These calculated values have been blurred a little, so none is exact

| Crystal | Symmetry | System | Functional | Remark | Result |
|---|---|---|---|---|---|
| HfZrO4 | Pc | nearest-neighbour pair of the W-on-Hf substitution and the V_Zr defect, an ordered alloy | approximate HSE06 | some electrons of W_Hf–v_Zr(-7) may be the host's own; W_Hf–v_Zr(-7) may not be converged; some electrons of W_Hf(-3) may be the host's own; v_Zr can rearrange into a lower defect; a level of W_Hf–v_Zr may be missing | binding energy (positive if they attract) (W_Hf(-3) + v_Zr(-4) → W_Hf–v_Zr(-7)) -1.15 eV |
| wurtzite GaN | - | nearest-neighbour configuration of one Ge atom in place of a host Ga atom and an interstitial F atom | approximate HSE06 | F_i can rearrange into a lower defect | binding energy (positive if they attract) (between neutral defects) 2.99 eV |
| α-quartz SiO2 | P3221 | interstitial F in the first coordination shell of a single S atom replacing O | approximate HSE06 | F_i can rearrange into a lower defect | pair binding energy at total charge 0 2.2 eV |
| monoclinic HfO2 | - | nearest-neighbour pair of a single La atom replacing Hf and a single Ca atom replacing Hf | approximate HSE06 | the host may rearrange around Ca_Hf–La_Hf(-1); the host may rearrange around Ca_Hf(0) | energy gain upon Ca_Hf(0) + La_Hf(-1) → Ca_Hf–La_Hf(-1) 0.89 eV |